About these data: all values are estimated by a machine-learned model of the named method and are neither calculated nor measured. Some random noise has been added.

System: the interface between In(101) and RuSi(110) (caesium chloride structure) containing O at a dose of 8.4e14 cm^-2 (remark: this method has passed no lab check, and failed one on pairs that react); functional: ML-r2SCAN+rVV10; relaxed interfacial work of separation: 0.97 J/m2.
Our ML-r2SCAN+rVV10 estimate of the relaxed work of separation (cost per unit area of detaching the film, with the impurity on the more favourable face) for an interface holding S at 3.9 atoms per nm² between Pt(111) and TiO2(110) (rutile structure) (remark: this method failed a lab check: a work of adhesion's change between two substrates) is about 0.32 J/m2.
Here the relaxed separation work (lower of the values for leaving the impurity on the film or on the substrate) for the La(111)/Ti2N(101) (anti-rutile structure) boundary decorated with 1.33 ML of S (remark: not checked against measurements) is given by ML-r2SCAN as about 1.5 J/m².
For Co(0001) on rock salt-type TiC(110) with B at 6.6 atoms per nm² trapped beneath the film (remark: not checked against measurements), the relaxed separation work (lower of the values for leaving the impurity on the film or on the substrate) expected from ML-r2SCAN is 4.8 J/m².
For the Re(0001)/TiO2(101) (rutile structure) junction incorporating a sheet density of 9.0e14 Al atoms per cm² (remark: this method failed a lab check: a work of adhesion's change between two substrates), the ML-r2SCAN+rVV10 relaxed separation energy per unit area is about 1.8 J/m².
In ML-r2SCAN+rVV10, the work of adhesion (energy per area to part the interface into relaxed surfaces, leaving the impurity where the energy is lower) associated with TiAl(101)/Ta2C(01-12) (anti-CdI2 structure) with S at a dose of 8.8e14 cm^-2 between film and substrate (remark: this method has passed no lab check, and failed one on pairs that react) is 2.4 J/m2.
